# Values estimated by a neural network for known or invented materials (not simulated directly)

With ML-r2SCAN+rVV10, we obtain for amorphous Ga0.47Ti0.38Al0.15O1.54N0.1 (remark: a learned potential made the glass) a material density of 4.38 g/cm3.

Calculations on interstitial H in CsCuPd3Se4 (space group P3m1) with an ML model of the study of a defect (r2SCAN+rVV10, against HSE06's band edges) (remark: further charges may be stable) yield a defect formation energy (DFE) with EF at the center of the band gap, under defect-favoring growth conditions of 1.47 eV.

Calculations on the HfGe2/Si(110) metal-semiconductor junction with ML-r2SCAN with HSE06 band edges (remark: this method failed a lab check) yield a barrier height ΦBn of 0.45 eV.

Calculations on amorphous Hf71W18Lu11 oxide with ML-r2SCAN with HSE06's shift (remark: a learned potential made the glass; this method failed a lab check) yield a predicted optical band gap (Tauc) of 4.22 eV.